ML-DFT (r2SCAN) predicts that YMn6Ge3Pt (P-42m) has a compressional wave velocity of 4.57 km/s.

ML-r2SCAN+rVV10 gives Y3Ag3Bi4 (I-43d) a compressional wave velocity of 3.56 km/s.

ML-r2SCAN+rVV10 predicts that C26H32Bi4O8Ge (P-1) has a compressional wave velocity of 2.77 km/s.

ML-DFT (r2SCAN) predicts that GaSe2O7 (P-1) has a compressional wave velocity of 4.23 km/s.

ML-DFT (r2SCAN) gives Rh5Ag4Zn (P4/mmm) a compressional wave velocity of 4.64 km/s.

ML-DFT (r2SCAN) gives TlBS3 (Cc) a compressional wave velocity of 2.88 km/s.

ML-DFT (r2SCAN) predicts that Mg6Cd2Te4P3S (R-3m) has a compressional wave velocity of 4.51 km/s.

ML-r2SCAN+rVV10 gives Cs6Li3GaSb4 (P63/m) a compressional wave velocity of 2.57 km/s.

ML-DFT (r2SCAN) predicts that Sb2Te3 (P21/m) has a compressional wave velocity of 2.69 km/s.

ML-DFT (r2SCAN) gives KLiIn2Ga8Co2Pd (Pmn21) a compressional wave velocity of 4.05 km/s.

ML-DFT (r2SCAN) predicts that Gd2Pd3In (Cmmm) has a compressional wave velocity of 3.68 km/s.

ML-DFT (r2SCAN) gives GaIr3 (Pm-3m) a compressional wave velocity of 4.96 km/s.